Source of all values: a machine-learned model estimating the named method's output, not calculations or measurements. Some random noise has been added.

ML-estimated DFT (r2SCAN) | the aluminum-on-Si substitution at the interface of Cr3Ga (relaxed from COD 1524415) on Si(110) (remark: an idealized interface) | segregation energy per atom (most stable interface position minus a position inside the semiconductor) | -1.9 eV
Next is nitrogen on a lattice site adjacent to vanadium on a lattice site in elemental silicon-I, where ML-estimated hybrid DFT (HSE06) puts the binding energy (isolated defects minus complex) for neutral defects at about 2.4 eV.
At the ML-estimated hybrid DFT (HSE06) level, the interstitial binding energy (relative to the existing neutral cluster and a distant neutral interstitial, positive if bound) for the vacancy-dopant cluster Ge4V in diamond cubic Si (Fd3̄m, No. 227) with an interstitial hydrogen atom attached is about 2.3 eV.
Q: What is the ML-estimated hybrid DFT (HSE06) pair binding energy for neutral pair from neutral constituents (energy cost of separating the pair) for Te on O's site next to interstitial Ta in HfSiO4 (I41/amd)? A: 0.9 eV.
The predicted segregation energy (minimum dopant energy over interface sites minus its energy within the semiconductor) for AuSn on Si(110) with the carbon interstitial at the interface (remark: an idealized interface), using ML-estimated DFT (r2SCAN), is -2.13 eV.
The E_bind (isolated defects minus complex) for neutral defects obtained with ML-estimated hybrid DFT (HSE06) for Cr in an interstitial position next to Cl in an interstitial position in magnesium oxide is 6.6 eV.
In the ML-estimated r²SCAN+rVV10 description of the Au(001)/CoSi(110) (FeSi structure) stack with sulfur at a coverage of 0.60 ML between the layers (remark: this method has passed no lab check, and failed one on pairs that react), the work of separation (relaxed separated slabs minus the joined interface, per unit area, with the impurity on its preferred side) is 0.6 J/m².
Method: ML-estimated DFT (r2SCAN); property: segregation energy per atom (most stable interface position minus a position inside the semiconductor); structure: an interface between Nb3In and Si(111) containing the selenium-on-Si substitution (remark: an idealized interface); value: -2.4 eV.
ML-estimated hybrid DFT (HSE06) predicts the binding energy (energy released when two neutral defects form a neutral pair) for a complex of hydrogen at a site normally held by Se and one gold atom adsorbed on the sheet at nearest-neighbour separation in ML MoSe2 to be about 1.7 eV.
Going by ML-estimated r²SCAN+rVV10, the separation energy per unit area (after relaxation, impurity kept on the side that minimizes the energy) for the CuPd(110)/WO3(010) (monoclinic tungsten trioxide structure) interface after the addition of 12.6 aluminum atoms per square nanometre (remark: this method failed a lab check: a work of adhesion's change between two substrates) should be about 1.9 J/m².
With the ML-estimated DFT (r2SCAN) functional, the minimum segregation energy (interface minus semiconductor interior, at the most favourable site) for lithium at an interstitial site at the Ge(100) face beneath a layer of ErSi (remark: an idealized interface) works out to -0.2 eV.
The ML-estimated hybrid DFT (HSE06) result for the binding energy of the complex (neutral pair from neutral constituents, isolated defects minus complex) of a S substitutional on O complexed with an O-site vacancy (S_{O}–V_{O}) in rhombohedral lanthanum aluminate (R-3c) is about 0.48 eV.
ML-estimated hybrid DFT (HSE06) predicts the binding energy (energy cost of separating the pair) for neutral pair from neutral constituents for Zn incorporated on the Si sublattice next to As incorporated on the O sublattice in sinoite (Si<sub>2</sub>N<sub>2</sub>O) to be 2.8 eV.
The segregation energy (negative when the best interface site is more stable than a site inside the semiconductor) for the palladium interstitial at the buried interface of Zn-covered Si(111) (remark: an idealized interface), according to ML-estimated DFT (r2SCAN), is about -1.8 eV.
Within the ML-estimated DFT (r2SCAN) approximation, the work of separation for the interface between CuPd(110) and La2SiO5(-101) (X1 oxyorthosilicate structure) containing 2.8 atoms/nm² of carbon (remark: not checked against measurements) takes the value 0.8 J/m².
For reference, the ML-estimated DFT (r2SCAN) segregation energy per dopant atom for interstitial chromium at the interface of Ti2Cu3 (relaxed from COD 1525232) on Si(100) (remark: an idealized interface) is -3.5 eV.
The incremental interstitial binding energy that ML-estimated hybrid DFT (HSE06) assigns to the defect in Si (silicon) made by adding a single scandium interstitial to a vacant site bordered by one Al in substitutional positions (remark: all defects neutral) is 2.6 eV.
